Surrogate-model predictions

hexagonal lanthanum sesquioxide in P-3m1, #164, migration of the tin interstitial, doubly positive by surrogate r2SCAN → migration barrier 1.24 eV
ferroelectric orthorhombic hafnium(IV) oxide, oxygen vacancy adjacent to a nitrogen interstitial defect by surrogate HSE06 (remark: shallow levels aren't counted) → (−3/−1) thermodynamic transition level above the valence band edge 5.54 eV
β-Si3N4 in P63/m, P on Si's site next to Ta on Si's site by ML-predicted HSE06 (remark: shallow levels aren't counted) → (−3/−2) thermodynamic transition level above the valence band edge 5.43 eV
α-Al2O3 in R-3c, Be on Al's site next to Nb on Al's site by ML-predicted HSE06 (remark: shallow levels aren't counted) → (−3/−2) thermodynamic transition level below the conduction band edge 0.01 eV
bixbyite scandium sesquioxide in Ia-3, #206, migration of the hafnium interstitial, net charge 0 by estimated HSE06 → migration barrier 1.87 eV
metallic silver (Ag), lanthanum–vacancy pair moving on the silver sublattice by estimated r2SCAN → migration barrier 0.98 eV
ZrSiO4 in I41/amd, Sb migration by the interstitial mechanism, zircon-type, charge +1 by ML-predicted r2SCAN → migration barrier 0.55 eV
bixbyite In2O3 in Ia-3, F on O's site next to interstitial O by ML-HSE06 (remark: shallow levels aren't counted) → (+1/+2) thermodynamic transition level above the valence band edge 0.48 eV
SiC in F-43m, Au migration by the interstitial mechanism, 3C, charge -1 by ML-HSE06 → migration barrier 1.84 eV
alpha-quartz silicon(IV) oxide, copper interstitial defect adjacent to a fluorine interstitial defect by surrogate HSE06 (remark: shallow levels aren't counted) → (−2/0) thermodynamic transition level below the conduction band edge 1.04 eV
alpha-quartz germanium(IV) oxide in P3121, #152, silicon incorporated on the germanium sublattice adjacent to zinc incorporated on the germanium sublattice by ML-predicted HSE06 → pair binding energy ((Si_Ge–Zn_Ge)^{+1} formed from Si_Ge^{0} + Zn_Ge^{+1}, energy cost of separating the pair) 0.44 eV
cubic BAs in F-43m, I on As's site next to a vacancy of As by estimated HSE06 → pair binding energy ((I_As–V_As)^{+2} formed from I_As^{+2} + V_As^{0}, energy cost of separating the pair) 0.53 eV
baddeleyite (zirconium(IV) oxide), indium incorporated on the zirconium sublattice adjacent to strontium incorporated on the zirconium sublattice by ML-predicted HSE06 → pair binding energy ((In_Zr–Sr_Zr)^{-1} formed from In_Zr^{-1} + Sr_Zr^{0}, energy cost of separating the pair) 0.7 eV
diamond-cubic Ge in Fd-3m, Se on Ge's site next to interstitial F by ML-estimated HSE06 → pair binding energy (Fermi level at the valence band maximum, energy cost of separating the pair) 0.62 eV
gallium mononitride (GaN), carbon interstitial defect adjacent to a lithium interstitial defect by estimated HSE06 (remark: shallow levels aren't counted) → (+2/+3) thermodynamic transition level above the valence band edge 0.63 eV
α-tin(II) oxide in P4/nmm, #129, lithium incorporated on the tin sublattice adjacent to yttrium incorporated on the tin sublattice by ML-predicted HSE06 → pair binding energy (Fermi level at the conduction band minimum, energy cost of separating the pair) 0.33 eV